These calculated values have been blurred a little, so none is exact.

We report the approximate HSE06 + spin-orbit coupling ΔEv (In₀.₁₈₇₅Ga₀.₈₁₂₅Sb relative to Al₀.₆₂₅Ga₀.₃₇₅Sb) for In0.1875Ga0.8125Sb/Al0.625Ga0.375Sb on GaSb(110) as 0.35 eV.
Entry for MoB on Ge(001) (remark: this method failed its lab check): approximate r²SCAN with HSE06 band edges p-type barrier height = about -0.28 eV.
The short answer is that the approximate hybrid DFT (HSE06) binding energy of the complex for neutral pair from neutral constituents (positive means attraction) for Mg substituting for Ti next to Y substituting for Ti in anatase titanium(IV) oxide (I4₁/amd) (remark: the host may rearrange around Mg_Ti–Y_Ti(0)) is about 1.12 eV.
With exchange and correlation described by approximate HSE06 + spin-orbit coupling, the ΔEv (InSb relative to InAs₀.₁₈₇₅Sb₀.₈₁₂₅) for the interface of InSb with InAsSb (81.25% Sb), (001) orientation, at the in-plane lattice constant of InSb (remark: a layer has next to no gap) is 0.10 eV.
The value we adopt for the approximate hybrid DFT (HSE06) ΔEv (Si₀.₅Ge₀.₅ relative to Si) of the Si₀.₅Ge₀.₅-on-Si(001) heterojunction (remark: the alloy is an ordered stand-in) is about 0.54 eV.
Next is monolayer WSi₂N₄ stacked on monolayer In2Se3-oct, where approximate r²SCAN+rVV10 with HSE06 band edges puts the ΔEc (WSi₂N₄ relative to In₂Se₃-oct) at 2.16 eV.
The entry for AlAs0.8125P0.1875/In0.3125Al0.3125Ga0.375As0.125P0.875 on GaAs0.8125P0.1875(001) records the approximate HSE06 + spin-orbit coupling ΔEc (In₀.₃₁₂₅Al₀.₃₁₂₅Ga₀.₃₇₅As₀.₁₂₅P₀.₈₇₅ relative to AlAs₀.₈₁₂₅P₀.₁₈₇₅) as 0.02 eV.
This section concerns Zr substituting for Ga next to a Ga vacancy in β-gallia (remark: Zr_Ga–v_Ga can rearrange into a lower defect), whose (-2/0) level relative to the valence band maximum in approximate hybrid DFT (HSE06) is 1.50 eV.
Approximate hybrid DFT (HSE06) puts the binding energy of the complex for Fermi level at the conduction band minimum (positive means attraction) for C substituting for Si next to Mg substituting for Si in α-quartz silicon(IV) oxide (remark: C_Si–Mg_Si can rearrange into a lower defect; some electrons of C_Si(-2) may be the host's own; the host may rearrange around C_Si(-2)) at about 0.40 eV.
Checked the approximate r²SCAN (Ansatz, on VASP's structure) change in electron Schottky barrier height for sample 15 of the Si/amorphous Ti₀.₅₀Si₀.₅₀ junction with Si replaced by Ga at site 8 of the film (neighbour shell of 7 Ti and 2 Si) and got 0.11 eV.
Entry for In migration by the interstitial mechanism in YOF (R-3m, rhombohedral, charge +3) (remark: r2SCAN's barrier changed by +0.36 eV from the smaller supercell to the larger, so it may not be converged in the cell's size; In r2SCAN the search met a form with two or more host atoms on other elements' sites, 3.2 eV under the path's top; The lowest form's or the saddle's largest moves, in the smaller cell and then in HSE06, add up to over 0.8 Å, so HSE06's value is less sure): approximate DFT (r2SCAN) upper bound on the 3D migration barrier = about 3.60 eV.
The predicted maximum E_saddle among steps that move the dopant for O migration by the vacancy mechanism in SiC (P63mc, 4H, on C's site, paired with a vacancy of C, charge 0), using approximate DFT (r2SCAN), is about 2.37 eV.
Our approximate hybrid DFT (HSE06) estimate of the three-dimensional migration energy for Cu migration by the vacancy mechanism in ZnSe (F-43m, zinc-blende, on Zn's site, paired with a vacancy of Zn, charge -3) (remark: The guest and the vacancy have formal charges of one sign, so they may repel, and be kept together only by the definition) is about 1.65 eV.
With the approximate hybrid DFT (HSE06) functional, the binding energy of the complex for neutral pair from neutral constituents (positive means attraction) for Mg substituting for Zn next to Sn substituting for Ga in indium gallium zinc oxide (P2/m, ordered arrangement of the alloy atoms) works out to -0.25 eV.
Checked the approximate DFT (r2SCAN) lowest energy found at a separation of 4.47 Å relative to the nearest-neighbor pair (charge state -1) for Be substituting for Ga next to In substituting for Ga in β-gallia and got about -0.18 eV.
The approximate hybrid DFT (HSE06) prediction for the impurity segregation energy (interface minus bulk Si₀.₇₅Ge₀.₂₅) of substitutional S on Ge or Si sites at the Si₀.₇₅Ge₀.₂₅/Si(001) interface (2D concentration of 1.69×10¹⁴ atoms per cm²) (remark: the alloy is an ordered stand-in) is 0.00 eV.
Method: approximate DFT (r2SCAN); property: lowest energy found at a separation of 3.92 Å relative to the nearest-neighbor pair (charge state +1); structure: F substituting for O next to Sn substituting for Hf in monoclinic hafnium dioxide (P2₁/c); value: 0.08 eV.
Within approximate hybrid DFT (HSE06), the E_mig along [0 0 1] for interstitial Ta diffusion in zircon-type ZrSiO₄ (q = +2, unpaired electrons: 1) comes to 0.10 eV.
